# Learned estimates of DFT results for real and hypothetical materials

With ML-r2SCAN+rVV10, we obtain for Sr3SnC (space group Pm-3m) an E_f of -0.31 eV/atom.